Values estimated by a neural network for materials that may not exist:

[ML-r²SCAN+rVV10] PbSb2Te4 (R-3m): mean lattice thermal conductivity with one isotope of each element at 300 K by the Boltzmann equation in r2SCAN = 1.1 W/(m K)
[ML-r²SCAN+rVV10] CuPd (110) deposited on V-terminated V3Si (111) (A15 structure) (remark: this method failed a lab check): work of separation = 4.0 J/m²
[ML-r²SCAN+U+rVV10] Cs14V7CoAg7Br44 (P1): hole mass = 5 m_e
[ML-r²SCAN with HSE06 band edges] NiSi2–3C-SiC (110) interface (remark: this method failed a lab check): electron barrier = 0.5 eV
[ML-r²SCAN+rVV10] monoclinic C7H9CuIN (C2/c): shear modulus = 6 GPa
[ML-r²SCAN+rVV10] Ba15GaCuSi7 (P-3m1), (01-11) surface: work function = 2.4 eV
[ML-r²SCAN] Rb2CsLuF6 (Fm-3m): estimated band gap = 6.1 eV
[ML-HSE06] tetragonal Ba4Ra2ScGa2Sb3O18 (I4/m), (100) facet, from the bulk band edges: ionization energy = 6.6 eV